At the ML-HSE06 with spin–orbit coupling level, the Ga0.0625Al0.9375P/Ga0.8125In0.1875P interface, coherently strained to (001)-oriented GaAs (remark: this method failed a lab check) shows an Ev(Al0.9375Ga0.0625P) - Ev(In0.1875Ga0.8125P) of -0.50 eV. At the ML-r²SCAN+rVV10 with HSE06 band edges level, Pt on Sc's site in ScAsS3 (space group Pnma) (in the growth that favours it most) (remark: further charges may be stable) shows a ΔHf (EF = E_VBM + Eg/2) of 1.17 eV.